Estimated by a model fitted to DFT

zinc-blende CdTe (F-43m), Si on Te's site next to interstitial Cd
functional: ML-estimated HSE06
remark: shallow levels aren't counted
transition level (2+/0) below Ec: 1.3 eV

hexagonal BN, (La(B) + Ge(B)) complex
functional: ML-HSE06
remark: shallow levels aren't counted
acceptor level (0/1-) below Ec: 2.15 eV

monoclinic ZrO₂ (P2₁/c, #14), (Nᵢ + Nb(Zr)) complex
functional: surrogate HSE06
remark: shallow levels aren't counted
transition level (4+/3+) below Ec: 4.01 eV

bixbyite Sc₂O₃, (I(O) + As(O)) complex
functional: ML-HSE06
remark: shallow levels aren't counted
double donor level (2+/1+) below Ec: 3.09 eV

α-quartz SiO₂ (P3₂21, #154), (Sn(Si) + Cu(Si)) complex
functional: ML-estimated HSE06
remark: shallow levels aren't counted
acceptor level (0/1-) below Ec: 6.13 eV

wurtzite GaN (P6₃mc, #186), (Liᵢ + Fᵢ) complex
functional: surrogate HSE06
remark: shallow levels aren't counted
transition level (2+/0) below Ec: 2.92 eV

2H-AlN, (Mn(Al) + Ca(Al)) complex
functional: surrogate HSE06
remark: shallow levels aren't counted
acceptor level (0/1-) below Ec: 3.74 eV

Hf1 O4 Zr1 (Pc, #7), (Si(Hf) + Be(Zr)) complex, ordered alloy
functional: estimated HSE06
remark: shallow levels aren't counted
double donor level (2+/1+) below Ec: 4.9 eV